# Estimates from a network trained on simulations for possibly hypothetical materials

1. ScGa/c-BN(001): ML-r²SCAN interface energy 2.09 J/m²
2. HfY8N8F2 [I-42m]: ML-r²SCAN+rVV10, from the Fermi surface mean plasma frequency 3.39 eV